Formula	Space group	Case	Functional	Remark	Result
InLuO3	R-3c	interstitial O, in the growth that favours it most	ML-r²SCAN with HSE06 band edges	further charges may be stable	formation energy (EF = Eg/2) 2.4 eV
TiO(201) deposited on V₃Si(100)	-	-	ML-r²SCAN+rVV10	this method failed a lab check	separation work 3.4 J/m^2
(2 1 0)-oriented La₂ZrO₅ surface	Pnma, orthorhombic	from the bulk band edges	ML-HSE06 hybrid DFT	-	valence band maximum below the vacuum level 6.7 eV
Y₄As₇Rh₈Se₁₃	Pmmm, orthorhombic	-	ML-r²SCAN+D4	-	modulus of elasticity in shear 55 GPa
Ca₄InGaAgSb	Fm3̄m, cubic	-	ML-r2SCAN meta-GGA	-	B0 41 GPa
WO₃(010) covered by Rh(111)	-	-	ML-r²SCAN+rVV10 with HSE06 band edges	-	electron Schottky barrier 0.0 eV
Ge/Ge₀.₄₀₆₂₅Si₀.₅₉₃₇₅, pseudomorphic on Ge(110)	-	-	ML-HSE06 + SOC	this method failed a lab check	band offset VBM(Ge) − VBM(Si₀.₅₉₃₇₅Ge₀.₄₀₆₂₅) 0.4 eV
PdRu on top of HfO₂	-	-	ML-r2SCAN meta-GGA	a learned potential made the glass; this method failed a lab check	effective work function 4.6 eV